According to ML-r2SCAN with HSE06 band edges, a W(Ta) center in tetragonal LiTaO3 (P4/mbm) (remark: further charges may be stable) has a (-/0) charge transition level above the VBM of 3.76 eV.
At the ML-r2SCAN level, the (210) surface of TiY (P4/nmm) shows a surface energy of 1.25 J/m2.
At the ML-r2SCAN+rVV10 with HSE06 band edges level, cubic Ag (100)/monoclinic Ga2Se3 (010) (remark: this method failed a lab check) shows an n-type Schottky barrier of 0.97 eV.
According to an ML model of a dielectric-dependent hybrid+SOC, PbSnO3/Ba0.5Ca0.5Zr0.25Hf0.75O3 on LaInO3(001) (remark: this method failed a lab check) has a conduction-band offset (Ba0.5Ca0.5Zr0.25Hf0.75O3 minus PbSnO3) of 2.08 eV.
At the ML-r2SCAN level, cubic Hf3ZnN (Pm-3m) (remark: without LO-TO splitting) shows a highest optical phonon frequency at Γ of 536 1/cm.
According to an ML model of a dielectric-dependent hybrid+SOC, the interface of BaTiO3 with SrZrxSn1−xO3 (x = 0.25), pseudomorphic on NdScO3(001) (remark: this method failed a lab check) has a conduction-band offset (SrZr0.25Sn0.75O3 minus BaTiO3) of 1.36 eV.
At the ML-r2SCAN+rVV10 level, orthorhombic SiO (Cmc21) shows a conduction-band effective mass of 0.60 mₑ.
According to ML-r2SCAN, the AlSb (001)/VB interface has an interfacial energy per unit area (γ_int) of 2.14 J/m2.